Surrogate-model predictions

| Formula | Method | Remark | Work of separation [J/m²] |
|---|---|---|---|
| Cmce Ga(111) on Pm-3m PdCu3(110) | ML-estimated r2SCAN+rVV10 | - | 3.19 |
| orthorhombic SrZrO3(010) on top of pyrite-type RuSe2(100) | ML-estimated r2SCAN+rVV10 | - | 0.77 |
| β-W(100) on top of perovskite CaSnO3(010) | ML-estimated r2SCAN+rVV10 | this method failed a lab check: work of separation | 3.17 |
| hexagonal Tb(10-10) on top of cubic LaCd(100) | ML-estimated r2SCAN+rVV10 | - | 1.92 |
| cubic CsPbBr3(100) on top of cubic GaSb(100) | ML-estimated r2SCAN+rVV10 | - | 0.64 |
| cubic Li3Sb(111) on top of rhombohedral CaMgC2O6(10-14) | ML-estimated r2SCAN+rVV10 | - | 0.78 |
| rhombohedral Ti2O3(0001) on top of trigonal AlPO4(0001) | ML-estimated r2SCAN+rVV10 | this method failed a lab check: work of separation | 2.74 |
| TiN(001) on LaAlO3(10−14) (rhombohedral perovskite structure) | ML-estimated r2SCAN+rVV10 | this method failed a lab check: a work of adhesion's change between two substrates | 1.25 |